Task: estimate the ML-r2SCAN+rVV10 result for Be<sub>4</sub>Cd<sub>3</sub>Se<sub>4</sub>S<sub>3</sub> (No. 36) (temperature: 300).
Answer: κ<sub>L</sub> (avg., isotopically pure, 300 K, r2SCAN-BTE) 7 W/m-K

Q: What does ML-r2SCAN give for BaTiWO<sub>6</sub> (No. 30) (300 K)?
A: The lattice thermal conductivity κ<sub>pure</sub> of isotopically pure material is 2.3 W/m-K.

Task: estimate the ML-r2SCAN result for Li<sub>2</sub>Ge<sub>2</sub>O<sub>5</sub> (No. 60) (300 K).
Answer: lattice thermal conductivity κ<sub>pure</sub> of isotopically pure material 7 W/m-K

Task: estimate the ML-r2SCAN+rVV10 result for BaLaFeTe<sub>3</sub> (No. 62).
Answer: κ<sub>L</sub> (avg., isotopically pure, 300 K, r2SCAN-BTE) 1.1 W/m-K

Q: What does ML-r2SCAN+rVV10 give for BeGa<sub>2</sub>Se<sub>4</sub> (No. 82) (300 K)?
A: The lattice thermal conductivity κ<sub>pure</sub> of isotopically pure material is 13 W/m-K.

Q: What does ML-r2SCAN give for Mn5O2(AsO4)2 (P-1) (at 300 K)?
A: The lattice thermal conductivity κ<sub>pure</sub> of isotopically pure material is 2.3 W/m-K.

Q: What does ML-r2SCAN+rVV10 give for Ba11P10 (C2/c) (at 300 K)?
A: The lattice thermal conductivity κ<sub>pure</sub> of isotopically pure material is 1.0 W/m-K.

Task: estimate the ML-r2SCAN+rVV10 result for ordered ZrSi<sub>0.5</sub>Sn<sub>0.5</sub>S<sub>4</sub> (No. 62) (300 K).
Answer: lattice thermal conductivity κ<sub>pure</sub> of isotopically pure material 3.0 W/m-K

Task: estimate the ML-r2SCAN+rVV10 result for Ba11In5Sb12P (Iba2) (at 300 K).
Answer: lattice thermal conductivity κ<sub>pure</sub> of isotopically pure material 0.7 W/m-K

Q: What does ML-r2SCAN give for Y<sub>3</sub>Er<sub>3</sub>Sb<sub>8</sub>Au<sub>6</sub> (No. 2) (temperature: 300)?
A: The κ<sub>L</sub> (avg., isotopically pure, 300 K, r2SCAN-BTE) is 1.1 W/m-K.

Task: estimate the ML-r2SCAN+rVV10 result for CaWO<sub>4</sub> (No. 15) (300 K).
Answer: lattice thermal conductivity κ<sub>pure</sub> of isotopically pure material 4 W/m-K

Q: What does ML-r2SCAN give for La<sub>3</sub>Sc<sub>3</sub>Te<sub>6</sub>Pb<sub>4</sub>Se<sub>3</sub> (No. 4) (temperature: 300)?
A: The κ<sub>L</sub> (avg., isotopically pure, 300 K, r2SCAN-BTE) is 0.8 W/m-K.